TlMn2KCl6 [C2/c] / ML-r²SCAN+U+rVV10 / crystallographic density Dx: 3.3 g/cm³
Sc2IrO5 [Cmcm] / ML-r2SCAN / energy advantage of parallel spin alignment over the best alternative arrangement: -6 meV per magnetic atom
KLi2La3Mg3Te9 [Cc] / ML-r²SCAN+rVV10 / energy difference between the first and second conduction bands: 0.1 eV
Zn3RhCa [P21/m] / ML-r2SCAN / lowest bulk plasmon energy: 12 eV
Ge2Bi5 [P21/m] / ML-r2SCAN / smallest principal value of unscreened ħω_p: 2.5 eV
NbSbO5 [C2/c] / ML-r²SCAN shifted to the HSE06 gap / n (E ∥ c, λ = 589 nm): 2.2
BiSn4Nd4CaTe12 [I4/m] / ML-r²SCAN+rVV10 / reflectance at 450 nm: 49 %
NiCa4O6 [R-3c] / ML-HSE06 / electronic dipole polarizability: 17 Å³ per formula unit
ordered Mg0.75Hg0.25S [P-43m], arsenic-for-sulfur substitution (As(S)) / ML-r²SCAN with HSE06 band edges (remark: further charges may be stable) / (0/-) acceptor level below the conduction band: 1.4 eV
Cd8GaP15 [P1], (110) surface, from the bulk band edges / ML-r²SCAN+rVV10 / electron affinity (EA): 3.6 eV
La3Zr6GeMo6As2 [R-3m] / ML-r2SCAN / Re(ε) at 633 nm: 5
Zn2OSe [I-42d] / ML-r2SCAN / largest energy harvesting figure of merit e31,f²/ε: 1.4 GPa
Co2La7TeS [Imm2] / ML-r2SCAN / C_abs/V of a small sphere in water (400–700 nm): 19 μm²/μm³
GaCaF [R-3m] / ML-r²SCAN shifted to the HSE06 gap / optical absorption edge at 1 μm⁻¹ (direct transitions only): 1.4 eV
ordered K2Al0.5Ga0.5F4 [P3] / ML-r2SCAN / arithmetic mean of the phonon frequencies: 228 cm⁻¹
CaZr2Ti2P6S12O12 [P-1], neutral O vacancy / ML-r²SCAN+U / change in net magnetic moment per vacancy: 0.00 μB